Estimates, from a fitted model

Columns: ML-estimated band gap [electronvolts]; ML-estimated energy of formation [eV/atom]; ML-estimated average atomic volume [Å³]; ML-estimated maximum zone-centre phonon frequency [cm⁻¹]; ML-estimated bulk modulus [GPa]
BiTa3(BaO4)3, 3.5 -3.0 14.66 843 120
La3AsS5Cl2, 3.0 -2.0 25.0 387 48
MnS0.05Te0.95, 1.7 -0.57 26.1 220 39
Ba2Li2MgS8Sn2, 2.8 -1.4 24.1 429 37
Cu1.92O0.9P0.162As0.018, 2.1 -0.62 12.55 675 110
Gd0.84Y0.16N, 1.3 -1.8 15.24 453 170
Co4Mg15O21Sm, 3.6 -2.7 9.82 638 160
BaGa2Te4 [#140], 1.3 -0.9 34.4 235 24